Surrogate-model predictions for materials that may not exist (not simulated directly):

According to ML-r2SCAN+rVV10, the (013) surface of TlGaBI3 (P21/m) has an ionization potential of 5.27 eV.
According to ML-DFT (r2SCAN), gold containing dissolved thallium at 600 kelvin has a free energy of segregation to grain boundaries of -0.38 eV.
According to ML-r2SCAN+rVV10, Tl(0001)/YOF(0001) (remark: this method failed a lab check) has a work of separation of 0.32 J/m².
According to ML-DFT (r2SCAN), Sc3Ti7Zn4C8 (Pmm2, orthorhombic) has a resistivity at 300 K of 39.0 μΩ cm.
At the ML-r2SCAN+U and HSE06 level, SrCaWGaO5 (C2, monoclinic) shows a static dielectric constant of 16.0.
According to ML-DFT (r2SCAN), a-La2O3-SiO2-MgO (molar ratio 30.7:54.9:14.4) (remark: a learned potential made the glass) has a formation energy of -3.36 eV/atom.
According to ML-RPBE, the YRhSi2(010) surface (Cmcm, orthorhombic) has an adsorption energy of N by RPBE of -0.89 eV.
According to ML-r2SCAN+rVV10, TiSe2 in bilayer form (remark: this method failed a lab check) has a work of separation of 0.329 J/m².
At the ML model of the study of adsorption in HSE06 (starting from r2SCAN's structures) level, the CaLa3Si8(112) surface (P-4m2, tetragonal) shows an adsorption energy of H by HSE06 of -0.25 eV.
At the ML-DFT (r2SCAN) level, crystalline ZrC on amorphous Al2O3 (remark: a learned potential made the glass) shows a unrelaxed work of separation of 1.63 J/m².
At the ML-r2SCAN with hybrid band edges level, amorphous Sm0.7Zn0.3O1.35 deposited on 4H-SiC (remark: a learned potential made the glass; this method failed a lab check; 4f levels left out) shows an electron barrier of -0.60 eV.
According to ML-r2SCAN+rVV10, Y and Sb on each other's sites in Y6Sb2TeSe3 (C2/m) (charge: 0) has an energy to exchange two nearby atoms of 5.62 eV.